Output of a DFT surrogate for known or invented materials (not simulated directly):

Sc<sub>5</sub>Rh<sub>6</sub>In (No. 65) by ML-r²SCAN => interband contribution to ε<sub>2</sub> at 2 eV 11